ML-r2SCANh predicts that orthorhombic Lu₂O₆W [Pmmn] has a ρ of 9.4 g/cm^3.
ML-r2SCAN+U gives rhombohedral O₃PdSr [R3̄] a largest phonon band gap of 44 cm^-1.
ML-r2SCAN+rVV10 gives tetragonal Ca₂Ge₂Se₁₀Sn₃Sr₃ [P4/mmm] a ratio of absorption cross-section to particle volume for a small sphere suspended in water at wavelengths of 400 to 700 nm of 11.9 μm²/μm³.
ML-r2SCAN+rVV10 gives trigonal AlGaSeSi [P3m1] a F_vib(100 K) of 39.0 meV atom⁻¹.
ML-r2SCAN predicts that orthorhombic Al₆MgZn₅ [Cmmm] has an Im ε_inter at ħω = 1.5 eV of 25.3.
ML-r2SCAN+rVV10 shifted to the HSE06 gap gives tetragonal As₁₄Br₂Cu₂H₁₂N₆ [I4̄2m] a birefringence value (Δn) at λ = 589 nm of 0.200.
ML-r2SCAN gives tetragonal AsFeLa₂Zn [P4/mmm] a bare Drude plasma energy of 2.59 eV.
ML-r2SCAN gives orthorhombic GaNb₂Ni₄Ti₄Zn₃ [Pmmm] an electrical resistivity times electron MFP of 17.4 ×10⁻¹⁶ Ω m².